# Estimates from a network trained on simulations for known or invented materials (not first-principles results)

Q: What does ML-r2SCAN+rVV10 shifted to the HSE06 gap give for CdSn2HgF9 [P-1]?
A: The photon energy hν at the 10 per micron onset of direct absorption is 3.21 eV.

Q: What does ML-r2SCAN shifted to the HSE06 gap give for LiAlB2O5 [C2/c]?
A: The photon energy hν at the 10 per micron onset of direct absorption is 8.80 eV.

Q: What does ML-r2SCAN shifted to the HSE06 gap give for KTlBiF6 [P21/c]?
A: The photon energy hν at the 10 per micron onset of direct absorption is 3.74 eV.

Q: What does ML-r2SCAN shifted to the HSE06 gap give for gittinsite (CaZrSi2O7)?
A: The photon energy hν at the 10 per micron onset of direct absorption is 7.08 eV.